ScCu on top of aluminum nitride (0001) by ML-r²SCAN → interfacial energy σ 1.18 J/m²
non-crystalline 36.1Al2O3-58.5HfO2-5.4TiO2 (mol%) by ML-r2SCAN with HSE06's shift (remark: a learned potential made the glass; this method failed a lab check) → predicted Tauc gap 4.54 eV
AgPd2Te (space group Fm-3m) by ML-r²SCAN → E_form -0.15 eV atom⁻¹
(10-1)-oriented Y2O3 surface (space group P21/m) by ML-r2SCAN+rVV10 → ionization potential (IP) 5.89 eV
P42/mnm MgF2(101) on I4/mmm Sr2TiO4(001) by ML-r2SCAN+rVV10 with HSE06 band edges → valence band offset of MgF2 with respect to Sr2TiO4 -3.51 eV
Hf8S9O9 (space group P63mc) by ML-HSE → predicted energy band gap 2.34 eV
Zn0.8125Cd0.0625Mg0.125Te/InAsP (P fraction 0.1875) on a (110) GaSb substrate by ML-HSE06 + SOC (remark: this method failed a lab check) → conduction band offset of InAs0.8125P0.1875 with respect to Zn0.8125Cd0.0625Mg0.125Te -1.53 eV
TiCr2Na2S6 (space group C2/m) by ML-HSE06+D3 → E_form -1.31 eV atom⁻¹
bismuth scandate/SrSn0.5Ti0.5O3 on a (001) SrTiO3 substrate by an ML model of a dielectric-dependent hybrid + SOC (remark: this method failed a lab check) → conduction band offset of SrSn0.5Ti0.5O3 with respect to BiScO3 0.52 eV
non-crystalline 49.2BaO-48.2SiO2-2.6Sc2O3 (mol%) by ML-r²SCAN (remark: a learned potential made the glass) → ΔE_form -3.14 eV atom⁻¹
BaBiO2Br (space group Cmcm) by ML-r²SCAN → high-frequency relative permittivity 4.00
platinum ditelluride on top of germanium(111) by ML-r²SCAN → interfacial energy σ 0.40 J/m²